Approximate values from a learned model for known or invented materials (not simulated directly).

ML-r2SCAN gives Ba₈Al₄Sb₃PO₂₄ (space group P4̄2m) a stiffness matrix element C12 of 77 GPa.
ML-r2SCAN gives MnNb₂Al₄Ni₃Rh₆ (space group P3̄m1) a stiffness matrix element C12 of 156 GPa.
ML-r²SCAN+rVV10 gives Rb₃GaPTe₇ (space group P1̄) a stiffness matrix element C12 of 9 GPa.
ML-r²SCAN+U gives CoOCl (space group Pmmn) a stiffness matrix element C12 of 45 GPa.
ML-r2SCAN gives Nb₃₂Sn₇Sb₈PdC₁₆ (space group P6̄m2) a stiffness matrix element C12 of 109 GPa.
ML-r2SCAN gives Ag₄Au₃Zn (space group Immm) a stiffness matrix element C12 of 108 GPa.
ML-r2SCAN predicts that Ti₅Al₂C (space group I4/mcm) has a stiffness matrix element C12 of 68 GPa.
ML-r2SCAN predicts that Ag₂₄NbSb₇S₃₂ (space group Cm) has a stiffness matrix element C12 of 36 GPa.
ML-r2SCAN gives Ca₃CuTe₂O₉ (space group P3̄m1) a stiffness matrix element C12 of 97 GPa.
ML-r2SCAN predicts that NbNPt2 (space group P4/mmm) has a stiffness matrix element C12 of 190 GPa.
ML-r2SCAN predicts that Ca₂FePt₃Au₄ (space group P4̄m2) has a stiffness matrix element C12 of 99 GPa.
ML-r2SCAN predicts that HfRh₄Si₂ (space group Pnma) has a stiffness matrix element C12 of 182 GPa.
ML-r2SCAN predicts that Y₈ZrSi₉Mo₃C₃ (space group Immm) has a stiffness matrix element C12 of 78 GPa.
ML-r²SCAN+rVV10 predicts that SrSn₂Sb₂ (space group Pnma) has a stiffness matrix element C12 of 26 GPa.
ML-r2SCAN gives Ni₃Ga (space group Pm3̄m) a stiffness matrix element C12 of 172 GPa.
ML-r²SCAN+rVV10 predicts that YCr₂As₃ (space group P2₁/m) has a stiffness matrix element C12 of 43 GPa.